Estimated by a model fitted to DFT

Compound	Method	Remark	Interfacial work of separation [J/m^2]
monoclinic MoTe<sub>2</sub>(001) on top of BaHCl(001)	estimated r²SCAN+rVV10	this method failed a lab check: work of separation	0.23
Nb<sub>3</sub>Sn(110) on top of LaRh<sub>2</sub>(110)	estimated r²SCAN+rVV10	-	5.26
FeSi(110) on top of t-ZrO<sub>2</sub>(100)	estimated r²SCAN+rVV10	-	1.6
R-3 CaMgC2O6(10-14) on R-3m RbTbS2(10-14)	estimated r²SCAN+rVV10	-	0.44
YAg(110) on top of Zr<sub>5</sub>Te<sub>4</sub>(110)	estimated r²SCAN+rVV10	-	1.46
PdAs<sub>2</sub>(110) on top of Cr<sub>2</sub>AlC(10-10)	estimated r²SCAN+rVV10	-	1.68
W<sub>5</sub>Si<sub>3</sub>(101) on top of YIr<sub>2</sub>(111)	estimated r²SCAN+rVV10	-	4.64
Ga(010)/baddeleyite-type HfO<sub>2</sub>(001) interface	estimated r²SCAN+rVV10	this method failed a lab check: a work of adhesion's change between two substrates	1.09
Im-3m Li(100) on I-42m Zr3GeO8(001)	estimated r²SCAN+rVV10	this method failed a lab check: work of separation	2.67
DyH<sub>2</sub>(111) on top of AgCd<sub>2</sub>GaS<sub>4</sub>(110)	estimated r²SCAN+rVV10	this method failed a lab check: work of separation	1.21
monoclinic MoO<sub>2</sub>(010) on top of AuSn(0001)	estimated r²SCAN+rVV10	-	0.75
Pd(111) on top of In<sub>4</sub>Se<sub>3</sub>(010)	estimated r²SCAN+rVV10	this method failed a lab check: work of separation	1.61
cubic LaSn3(100) on a cubic Rb2PtCl6(100) substrate	estimated r²SCAN+rVV10	this method failed a lab check: work of separation	0.49
P-3m1 Ta2C(01-11) on Fm-3m Rh(110)	estimated r²SCAN+rVV10	-	4.66
P63/mmc Cr2AlC(0001) on Pm-3m YPd3(111)	estimated r²SCAN+rVV10	-	4.28
Sn(100)/CoO-terminated PtCoO<sub>2</sub>(01−11) interface	estimated r²SCAN+rVV10	this method has passed no lab check, and failed one on pairs that react	1.93
YNi<sub>2</sub>(111) on top of BiSe<sub>2</sub>(100)	estimated r²SCAN+rVV10	this method failed a lab check: work of separation	2.85
LuRh<sub>2</sub>(111) on top of Si(100)	estimated r²SCAN+rVV10	this method failed a lab check: work of separation	3.94
YB<sub>12</sub>(111) on top of PrCd(100)	estimated r²SCAN+rVV10	-	3.66
Zr<sub>3</sub>AlN(010) on top of Ba<sub>3</sub>V<sub>2</sub>O<sub>8</sub>(01-15)	estimated r²SCAN+rVV10	this method failed a lab check: work of separation	1.81
GdSb(100) on top of As<sub>2</sub>S<sub>3</sub>(010)	estimated r²SCAN+rVV10	this method failed a lab check: work of separation	0.91
P4/mbm V3B2(201) on I-42d CuAlTe2(110)	estimated r²SCAN+rVV10	this method failed a lab check: work of separation	2.18
Pd<sub>3</sub>S(110) on top of AgAlTe<sub>2</sub>(110)	estimated r²SCAN+rVV10	this method failed a lab check: work of separation	1.64
Im-3m Ta(110) on R-3m Ba2PCl(10-14)	estimated r²SCAN+rVV10	this method failed a lab check: work of separation	1.44